These calculated values have been blurred a little, so none is exact

monoclinic HfO2, Ba on Hf's site next to Ti on Hf's site; approximate HSE06; fixed-charge binding energy (q = -2) 1.06 eV